Surrogate-model predictions

* Cu (001) on a CaTiO3 (001) substrate: ML-predicted r²SCAN+rVV10 (remark: this method failed a lab check: a work of adhesion's change between two substrates) ideal work of separation (W_sep) 0.97 J m⁻²